# Estimates from a network trained on simulations

According to ML-r2SCAN+rVV10 with HSE06 band edges, Pbcn V2C(110) on R-3m Bi2Se3(0001) (remark: this method failed a lab check) has a Schottky barrier Φn of -0.54 eV.

According to ML-GW (G0W0@HSE06), Na2Ca3Cl8 (R-3m) has an estimated band gap of 9.13 eV.

According to ML-r2SCAN+U, Ge3 Mn5 O16 (Cm, #8) has an electron band mass of 3.9 m_e.

According to ML-r2SCAN, the Ga_Zn + Zn_Ga antisite pair in ZnInGaO4 (IGZO) (R3m, #160) (charge: 0) has a formation energy of a pair of neighbouring anti-site defects of -0.11 eV.

According to ML-r2SCAN with HSE06's shift, amorphous Al68Ca32 oxide (remark: a learned potential made the glass; this method failed a lab check) has an estimated Tauc gap of 5.46 eV.

At the ML-r2SCAN+rVV10 level, S2SbTe2 in bilayer form (remark: this method failed a lab check) shows an interfacial work of separation of 0.333 J m⁻².

According to ML-r2SCAN+U, ordered Hf0.2Ti0.8N (P6_3/mmc, #194) has a shear modulus of elasticity of 188 GPa.

According to ML-r2SCAN with HSE06 band edges, AlGaN2(0001) covered by ScIr2 (remark: this method failed a lab check) has a Schottky barrier Φn of 1.53 eV.

According to ML-r2SCAN with HSE06 band edges, interstitial oxygen (O_i) in CsF·2H2O (Pmc2_1, #26) (growth conditions giving the lowest defect formation energy) (remark: further charges may be stable) has a defect formation energy E^f for a mid-gap Fermi level of 1.86 eV.

According to ML-r2SCAN, the (201) surface plane of Y2Si2O7 (YPS) (P-1, #2) has an ionization potential of 6.86 eV.

According to ML-r2SCAN, a Cu3 Ga3 Ru10(110) slab (I4/mmm, #139) has a surface energy γ of 2.01 J m⁻².

At the ML-r2SCAN+rVV10 level, Tl(IO3)3 (thallic iodate) (R-3, #148) shows an electron band mass of 1.22 m_e.

At the ML-r2SCAN level, an Al2 Mg1 N4 Sn1(010) slab (Pmn2_1, #31) shows an ionization potential of 5.31 eV.

At the ML-r2SCAN level, Co1 F6 Sr1 (P-1, #2) shows a K0 of 54 GPa.

At the ML-r2SCAN+rVV10 level, Ca4 Co3 N3 Sb3 (P6_3/mmc, #194) shows a bare plasma frequency ωpl of 2.05 eV.

According to ML-r2SCAN, amorphous Sb67Ta33 oxynitride with 34% N (remark: a learned potential made the glass) has an estimated Eg (with band tails) of 2.17 eV.

According to ML-r2SCANh, Be1 Fe2 O4 (Pn-3, #201) has a high-frequency dielectric constant ε∞ of 5.16.

According to ML-r2SCAN+rVV10, CaTl3Pb2Cl12 (Cmm2) has a formation energy from the elements of -1.42 eV/atom.

According to ML-r2SCAN, PaO_x-inserted amorphous SiO2/HfO2 at a cation dose of 3.6×10¹⁴ cm⁻² (remark: a learned potential made the glass; this method failed a lab check; the HfO2 is largely crystalline) has a ΔVth of -0.213 V.

At the ML-r2SCAN level, Ge2 Hf4 Sb1 Si4 Te1 (Amm2, #38) shows a shear modulus of elasticity of 79 GPa.

According to ML-r2SCAN, the Co3Rh–a-HfSiO4 interface (remark: a learned potential made the glass; this method failed a lab check) has an effective gate work function φm,eff of 4.63 eV.

According to ML-HSE06 + spin-orbit coupling, the junction between In0.25Ga0.75As0.875Sb0.125 and GaAs, (001) orientation, at the in-plane lattice constant of ZnTe (remark: this method failed a lab check) has a valence-band edge of In0.25Ga0.75As0.875Sb0.125 above that of GaAs of 0.01 eV.

At the ML-r2SCAN level, nickel in titanium at 700 K shows a grain boundary segregation free energy of -0.63 eV.

At the ML-r2SCAN+rVV10 level, a film of RuAl(110) on AlF3(11−20) (remark: this method failed a lab check) shows an ideal work of separation (W_sep) of 0.35 J m⁻².

According to ML-r2SCAN, Ge1 Sc9 Zn2 (Amm2, #38) has a shear modulus of elasticity of 39.7 GPa.

According to ML-r2SCAN, a Fe1 Zn1(110) slab (Fd-3m, #227) has a surface energy γ of 1.70 J m⁻².

According to ML-RPBE, a Bi2 Ca1 Pd2(010) slab (Cmcm, #63) has an adsorption energy of atomic nitrogen at the GGA-RPBE level of 1.47 eV.

According to ML-r2SCAN+U and HSE06, Ba8ZnSn7O16 (Cm) has a static dielectric constant of 16.0.

At the ML-r2SCAN with HSE06's shift level, amorphous titanium hafnium oxide (Ti0.52Hf0.48O2) (remark: a learned potential made the glass; this method failed a lab check) shows an estimated Tauc gap of 4.17 eV.

According to ML-r2SCAN, from the Fermi surface, C5 Ga4 Hf2 (R-3m, #166) has an average plasma frequency of 2.67 eV.

At the ML-r2SCAN level, Ag1 F7 Zn3 (Cmcm, #63) shows a mh of 7.9 m_e.

According to ML-HSE06 + spin-orbit coupling, the junction between GaAs and InxGa1−xP (x = 0.5625), (001) orientation, at the in-plane lattice constant of Si0.5Ge0.5 (remark: this method failed a lab check) has a valence-band edge of GaAs above that of In0.5625Ga0.4375P of 0.44 eV.